Within ML-r2SCAN+rVV10, SrLaAgTe2Se in Cmcm, no. 63 is found to have a DOS-weighted average phonon frequency ωav of 99 1/cm. KCaV3O9 (potassium calcium vanadium oxide) in P-6c2, no. 188 was studied in ML-r²SCAN, where its DOS-weighted average phonon frequency ωav equals 382 1/cm. Within ML-r2SCAN+rVV10, Rb2Na2YbTl4I10 in P-1 is found to have a DOS-weighted average phonon frequency ωav of 67.5 1/cm. NbO (niobium oxide) in P312, no. 149 was studied in ML-r²SCAN, where its DOS-weighted average phonon frequency ωav equals 333 1/cm. Within ML-r²SCAN, the Ti-Ir compound TiIr3 in Pm-3m, no. 221 is found to have a DOS-weighted average phonon frequency ωav of 162 1/cm. Within ML-r²SCAN, BaBeZn2P2N6 in C2/c, no. 15 is found to have a DOS-weighted average phonon frequency ωav of 485 1/cm. Within ML-r²SCAN, BaRhNpS3 (barium rhodium neptunium sulfide) in Cmcm, no. 63 is found to have a DOS-weighted average phonon frequency ωav of 166 1/cm. Within ML-r2SCAN+rVV10, CdIn4As4Se in R3m, no. 160 is found to have a DOS-weighted average phonon frequency ωav of 141 1/cm. Within ML-r2SCAN+rVV10, Ba2AuAs (barium gold arsenide) in R-3m, no. 166 is found to have a DOS-weighted average phonon frequency ωav of 79 1/cm. Within ML-r2SCAN+rVV10, MgAgBiSe3 (magnesium silver bismuth selenide) in P21/m, no. 11 is found to have a DOS-weighted average phonon frequency ωav of 119 1/cm. Sr7CaMn5Ti3O24 in Cm, no. 8 was studied in ML-r2SCAN+U, where its DOS-weighted average phonon frequency ωav equals 338 1/cm. PdZn3F6 (palladium zinc fluoride) in C2/m, no. 12 was studied in ML-r²SCAN, where its DOS-weighted average phonon frequency ωav equals 237 1/cm. MgZn5As in P4/mmm was studied in ML-r²SCAN, where its DOS-weighted average phonon frequency ωav equals 132 1/cm. AuClF6 in P21 was studied in ML-r2SCAN+rVV10, where its DOS-weighted average phonon frequency ωav equals 286 1/cm. Within ML-r2SCAN+rVV10, W3MoO6S2 in P3m1, no. 156 is found to have a DOS-weighted average phonon frequency ωav of 375 1/cm. Li2Ir2O5 (lithium iridium oxide) in P21/c, no. 14 was studied in ML-r2SCAN+rVV10, where its DOS-weighted average phonon frequency ωav equals 374 1/cm.